# Properties predicted by machine learning for known or invented materials

Zr2MnAg3Bi3Te11 [R-3], at 300 K by ML-r²SCAN+rVV10 → kL (no isotope scattering) 0.66 W m⁻¹ K⁻¹
amorphous Si79La11Sr10 oxide by ML-r²SCAN (remark: a learned potential made the glass) → DC dielectric constant 6.67
amorphous In12Ge7Sn7Se74 by ML-r²SCAN+rVV10 (remark: a learned potential made the glass) → formation energy relative to the pure elements -0.24 eV atom⁻¹
P42/mnm SnO2(110) on Fd-3m Ge(110) by ML-r²SCAN+rVV10 (remark: this method failed a lab check) → work of separation (WoS) 1.68 J m⁻²
single-layer PtTe2/In(101) by ML-r²SCAN+rVV10 → unrelaxed W_sep 0.57 J m⁻²
cubic CaO(100)/orthorhombic Bi2SiO5(100) by ML-r²SCAN+rVV10 with HSE06 band edges → band offset VBM(CaO) − VBM(Bi2SiO5) 0.18 eV
Ac2Ag2S3Te [C2], hydrogen interstitial defect by ML-r²SCAN with HSE06 band edges (remark: further charges may be stable) → (-1/0) CTL above the VBM 1.19 eV
Fddd RuAl2(111) on Pn-3m Cu2O(110) by ML-r²SCAN+rVV10 with HSE06 band edges → band offset VBM(RuAl2) − VBM(Cu2O) 1.66 eV
AgAlTe4Zn2 [I-42m], silver self-interstitial by ML-DD-RSH-CAM (remark: further charges may be stable) → (0/+1) CTL above the VBM 2.25 eV
CuAu(101)/YTaO4(−111) interface by ML-r²SCAN+rVV10 with HSE06 band edges → n-SBH 2.03 eV
CuPtS2Sb [Pnma], (001)-oriented surface by ML-r²SCAN+rVV10 → WF 5.10 eV
Sn8Zn [Pmm2], (102)-oriented surface by ML-r²SCAN+rVV10 → WF 4.34 eV
amorphous SiO2/HfO2 with an oxide layer of 50% Nd and 50% Ra by ML-r²SCAN (remark: a learned potential made the glass; this method failed a lab check; the HfO2 is largely crystalline) → threshold voltage shift -0.881 V
magnesium difluoride (MgF2) [I4_1/amd], magnesium diffusing interstitially, ion charge: 2, path: the easiest by ML-HSE06 on a learned potential's paths → migration energy ΔEm 0.59 eV
Na2CdCu2GeO5 [I4/mmm] by ML-r²SCAN → ion-clamped dielectric constant 4.24
InSe(0001) (P-6m2) on tetragonal BaSe3(100) by ML-r²SCAN+rVV10 (remark: this method failed a lab check) → work of separation (WoS) 0.23 J m⁻²
AsInNaSb3 [Pnma] by ML-r²SCAN → B0 25.2 GPa
monoclinic TiS3(001)/cubic SrN2O6(110), lattice match 2 by ML-r²SCAN+rVV10 with HSE06 band edges → band offset VBM(TiS3) − VBM(SrN2O6) 3.40 eV
Cu3Au(111) on In2O3(110) (bixbyite structure) by ML-r²SCAN+rVV10 (remark: this method failed a lab check) → interfacial cleavage energy 1.48 J m⁻²
AlAs(110)–YB12 interface by ML-r²SCAN → interfacial energy per unit area (γ_int) 1.81 J m⁻²
Ge0.87La0.13O0.58N0.9 glass by ML-r²SCAN+rVV10 (remark: a learned potential made the glass) → Young's modulus (Y) 108 GPa
K2Zn2PdO4 [Pbam] by ML-r²SCAN (remark: without LO-TO splitting) → maximum zone-center phonon frequency (no LO-TO splitting) 636 1/cm
Cs3NaO8Os2 [P-3m1], neutral oxygen vacancy, O-rich chemical potentials by ML-r²SCAN → formation energy 2.58 eV
C2H12FN6O3P [Cm] by ML-r²SCAN+rVV10 → electron effective mass m* 1.30 m₀